Values estimated by a neural network for materials that may not exist (not first-principles results).

* a-SiO<sub>2</sub>/a-HfO<sub>2</sub> (oxide layer: 75% B + 25% Ta): ML-r²SCAN (remark: a learned potential made the glass; this method failed a lab check; the HfO2 is largely crystalline) threshold shift -0.218 V
* Zn<sub>2</sub>BeP<sub>2</sub> (space group No. 1): ML-r²SCAN bulk modulus 83 GPa
* TiCuTeO<sub>5</sub> (space group No. 12), (001) surface: ML-r2SCAN+rVV10 ionization potential 5.92 eV
* amorphous Sb37Ga27Te36: ML-r2SCAN+rVV10 (remark: a learned potential made the glass) Young's modulus 33.5 GPa
* As in Cu at 850 K: ML-r²SCAN free energy of segregation to grain boundaries -0.58 eV
* SnCo<sub>16</sub>La<sub>7</sub>S<sub>32</sub> (space group No. 1): ML-HSE06 formation energy -1.11 eV per atom
* amorphous W60Zr30Hf10 oxide: ML-r²SCAN (remark: a learned potential made the glass) static dielectric constant 12.7
* interface of AlGaSb (6.25% Al) with Al<sub>0.25</sub>Ga<sub>0.75</sub>As<sub>0.5</sub>Sb<sub>0.5</sub> on a (001) GaSb substrate: ML-HSE06 + spin-orbit coupling (remark: this method failed a lab check) electron barrier from the first layer into the second -0.23 eV